| Formula | Functional | Remark | Φ_Bp [eV] |
|---|---|---|---|
| P6/mmm ThNi2(10-10) on a P-4m2 InGaP2(001) [zincblende (100)] substrate | ML-r²SCAN+rVV10 with HSE06 band edges | this method failed a lab check | 0.92 |